ML-r2SCAN predicts that orthorhombic O$_{5}$TiY$_{2}$ (Pnma, orthorhombic) has a universal anisotropy index of 0.159. ML-r2SCAN+rVV10 predicts that Ca2Al2S5 (P-3m1) has a universal anisotropy index of 1.55. ML-r2SCAN gives tetragonal FeIn$_{5}$Re (P4/mmm, tetragonal) a universal anisotropy index of 0.268. ML-r2SCAN predicts that cubic Au$_{2}$IrTm (Fm-3m, cubic) has a universal anisotropy index of 2.58. ML-r2SCAN+rVV10 gives orthorhombic BaBeCaSe$_{3}$ (Pnma, orthorhombic) a universal anisotropy index of 0.34. ML-r2SCAN gives hexagonal B$_{2}$Ni$_{13}$Sc$_{3}$ (P6/mmm, hexagonal) a universal anisotropy index of 0.063. ML-r2SCAN predicts that monoclinic Ca$_{8}$Ir$_{3}$La$_{2}$O$_{24}$Ta$_{3}$ (C2/m, monoclinic) has a universal anisotropy index of 0.39. ML-r2SCAN gives orthorhombic InLa$_{2}$NbO$_{7}$ (Imma, orthorhombic) a universal anisotropy index of 0.060. ML-r2SCAN predicts that tetragonal CIrMgRh$_{2}$ (P4/mmm, tetragonal) has a universal anisotropy index of 0.50. ML-r2SCAN predicts that orthorhombic GdO$_{12}$Sc$_{7}$ (I2$_{1}$2$_{1}$2$_{1}$, orthorhombic) has a universal anisotropy index of 0.104. ML-r2SCAN gives Nd8Zn4Co7Au21 (Pm) a universal anisotropy index of 0.43. ML-r2SCAN gives triclinic Ag$_{4}$CrPd$_{5}$ (P-1, triclinic) a universal anisotropy index of 1.45. ML-r2SCAN gives rhombohedral AgMg$_{4}$Pd$_{2}$Rh (R-3m, rhombohedral) a universal anisotropy index of 6.4. ML-r2SCAN predicts that trigonal Co$_{3}$Ge$_{2}$VZn$_{2}$ (P-3m1, trigonal) has a universal anisotropy index of 0.80. ML-r2SCAN gives Ag2Ru5Ir (I4/mmm) a universal anisotropy index of 0.46. ML-r2SCAN predicts that triclinic Fe$_{3}$Ni$_{2}$Pt$_{2}$Zr (P-1, triclinic) has a universal anisotropy index of 1.32.